Task: estimate the ML-r2SCAN+rVV10 result for monolayer antimonene on Nb(110).
Answer: Wad (unrelaxed) 1.76 J m-2

Q: What does ML-r2SCAN+rVV10 give for the ZrSiS/ZrNCl monolayer contact?
A: The Wad (unrelaxed) is 0.24 J m-2.

Task: estimate the ML-r2SCAN+rVV10 result for monolayer WSi2N4 on Pd(111).
Answer: Wad (unrelaxed) 0.62 J m-2

Task: estimate the ML-r2SCAN+rVV10 result for monolayer SnS2 on Ni(111).
Answer: Wad (unrelaxed) 2.83 J m-2

Q: What does ML-r2SCAN+rVV10 give for monolayer Bi2Te3 on Ru(0001)?
A: The Wad (unrelaxed) is 1.90 J m-2.

Q: What does ML-r2SCAN+rVV10 give for the Au(100)/WSe2 monolayer contact?
A: The Wad (unrelaxed) is 0.70 J m-2.

Q: What does ML-r2SCAN+rVV10 give for monolayer phosphorene on AuAl2(111)?
A: The Wad (unrelaxed) is 1.03 J m-2.

Q: What does ML-r2SCAN+rVV10 give for the RhTe2/GaTe monolayer contact?
A: The Wad (unrelaxed) is 0.28 J m-2.

Q: What does ML-r2SCAN+rVV10 give for the Cu(110)/GeSe monolayer contact?
A: The Wad (unrelaxed) is 1.83 J m-2.

Task: estimate the ML-r2SCAN+rVV10 result for monolayer phosphorene on Sn(100).
Answer: Wad (unrelaxed) 0.46 J m-2

Q: What does ML-r2SCAN+rVV10 give for the TiSe2/WSe2 monolayer contact?
A: The Wad (unrelaxed) is 0.29 J m-2.

Q: What does ML-r2SCAN+rVV10 give for the TiS2/WSe2 monolayer contact?
A: The Wad (unrelaxed) is 0.31 J m-2.